Estimates from a network trained on simulations (not simulated directly):

We ran ML-r2SCAN on WAu4 (I4/m, no. 87) and found that its F_vib including zero-point energy at 298 K is -61 meV/atom.